According to ML-r2SCAN with HSE06's shift, glassy Si11.7Hf10.2Y9.9Ba4.8O63.4 (remark: a learned potential made the glass; this method failed a lab check) has a refractive index n at λ = 633 nm of 1.828.
At the ML-r2SCAN with HSE06's shift level, glassy Ti15.1Si9.3P7.7O67.9 (remark: a learned potential made the glass; this method failed a lab check) shows a refractive index n at λ = 633 nm of 1.834.
According to ML-r2SCAN with HSE06's shift, glassy Ge15Ti11.3Si7O66.7 (remark: a learned potential made the glass; this method failed a lab check) has a refractive index n at λ = 633 nm of 1.784.
At the ML-r2SCAN with HSE06's shift level, glassy Mg22.7Al21.8O55.5 (remark: a learned potential made the glass; this method failed a lab check) shows a refractive index n at λ = 633 nm of 1.673.
At the ML-r2SCAN with HSE06's shift level, amorphous Bi65Ni35 oxide (remark: a learned potential made the glass; this method failed a lab check) shows a refractive index n at λ = 633 nm of 2.308.
According to ML-r2SCAN with HSE06's shift, glassy Ta22.8B8O69.1 (remark: a learned potential made the glass; this method failed a lab check) has a refractive index n at λ = 633 nm of 1.989.
At the ML-r2SCAN with HSE06's shift level, glassy Si24.8Al15.2O34.8N25.2 (remark: a learned potential made the glass; this method failed a lab check) shows a refractive index n at λ = 633 nm of 1.780.
At the ML-r2SCAN with HSE06's shift level, glassy Ta16.6Bi8.3Si7O68.1 (remark: a learned potential made the glass; this method failed a lab check) shows a refractive index n at λ = 633 nm of 2.049.
At the ML-r2SCAN with HSE06's shift level, glassy Ti14.1Y10.9Hf10.2O64.9 (remark: a learned potential made the glass; this method failed a lab check) shows a refractive index n at λ = 633 nm of 2.169.
According to ML-r2SCAN with HSE06's shift, amorphous Y70Zr13Lu12Al5 oxide (remark: a learned potential made the glass; this method failed a lab check) has a refractive index n at λ = 633 nm of 1.999.
According to ML-r2SCAN with HSE06's shift, amorphous Zn58Hf18Ge15Sn9 oxide (remark: a learned potential made the glass; this method failed a lab check) has a refractive index n at λ = 633 nm of 1.979.
At the ML-r2SCAN with HSE06's shift level, glassy P17.1Ta11.4O71.4 (remark: a learned potential made the glass; this method failed a lab check) shows a refractive index n at λ = 633 nm of 1.781.
According to ML-r2SCAN with HSE06's shift, amorphous Sc86Cr14 oxynitride with 7% N (remark: a learned potential made the glass; this method failed a lab check) has a refractive index n at λ = 633 nm of 2.151.
At the ML-r2SCAN with HSE06's shift level, glassy In21.2Ga7.9Al6.7Sn3.5O60.7 (remark: a learned potential made the glass; this method failed a lab check) shows a refractive index n at λ = 633 nm of 2.000.
At the ML-r2SCAN with HSE06's shift level, glassy Si29.2Zr7.8O40.9N22 (remark: a learned potential made the glass; this method failed a lab check) shows a refractive index n at λ = 633 nm of 1.841.
At the ML-r2SCAN with HSE06's shift level, glassy Si23.3Bi8.8Al3.2O64.7 (remark: a learned potential made the glass; this method failed a lab check) shows a refractive index n at λ = 633 nm of 1.709.